Learned estimates of DFT results for materials that may not exist:

| crystal | space group | functional | remark | result |
|---|---|---|---|---|
| Ba0.5Ca0.5HfO3/Sr0.5Ca0.5ZrO3 heterojunction, coherently strained to (001)-oriented K0.5Ag0.5NbO3 | - | an ML model of a dielectric-dependent hybrid + spin-orbit coupling | this method failed a lab check | conduction band discontinuity ΔEc (positive if higher in Sr0.5Ca0.5ZrO3) 0.03 eV |
| C2HgO6Tl2 | R-3 | ML-hybrid DFT (HSE06) | - | estimated energy gap 3.16 eV |
| CoTcGe2N4 | P63/mmc | ML-r2SCAN+rVV10 | - | shear elastic modulus 113 GPa |
| monoclinic Y2SiO5(20-1)/orthorhombic antiperovskite Sr3SiO(010) heterointerface | - | ML-r2SCAN+rVV10 with HSE06 band edges | - | valence band discontinuity ΔEv (positive if higher in Y2SiO5) -5.15 eV |